compound & method & remark & work of separation [J/m²] \\
\hline
Cd(0001) on CaZrO3(001) (orthorhombic perovskite structure) & ML-r2SCAN+rVV10 & this method failed a lab check & 0.6 \\
Al(111)/SrO-terminated SrTiO$_{3}$(001) (cubic perovskite structure) interface & ML-r2SCAN+rVV10 & this method failed a lab check & 0.9 \\
Fe(110)/MgAl$_{2}$O$_{4}$(001) (spinel structure) interface & ML-r2SCAN+rVV10 & this method failed a lab check & 1.0 \\
Sr(111)/B-terminated TaB$_{2}$(0001) (aluminium diboride structure) interface & ML-r2SCAN+rVV10 & this method failed a lab check & 2.8 \\
Ni(111)/MgWO$_{4}$(−111) (wolframite structure) interface & ML-r2SCAN+rVV10 & this method failed a lab check & 1.1 \\
Tl(0001)/TiSi$_{2}$(111) (C49 structure) interface & ML-r2SCAN+rVV10 & this method failed a lab check & 1.0 \\
Pd(111)/NiSi$_{2}$(111) (fluorite structure) interface & ML-r2SCAN+rVV10 & this method failed a lab check & 4.0 \\
Mo(110)/ZrC(001) (rock salt structure) interface & ML-r2SCAN+rVV10 & this method failed a lab check & 3.4 \\
Cd(0001)/Ca-terminated CaZrO$_{3}$(010) (orthorhombic perovskite structure) interface & ML-r2SCAN+rVV10 & this method failed a lab check & 0.7 \\
Bi(0001)/BaO-terminated BaZrO$_{3}$(001) (cubic perovskite structure) interface & ML-r2SCAN+rVV10 & this method failed a lab check & 0.3 \\
Ca(111)/Y$_{2}$SiO$_{5}$(001) (X2 oxyorthosilicate structure) interface & ML-r2SCAN+rVV10 & this method failed a lab check & 1.2 \\
Li(110) on W2C(101) (ζ-Fe2N structure) & ML-r2SCAN+rVV10 & this method failed a lab check & 2.6 \\